Compound	Space group	System	Functional	Formation energy [eV]
Ti25Pd27Sn26	R3	neutral Sn vacancy, Sn-rich	ML-r2SCAN meta-GGA	2.91
SrLa3Ga2Ir2O12	P1	neutral O vacancy, O-rich	ML-r2SCAN meta-GGA	3.68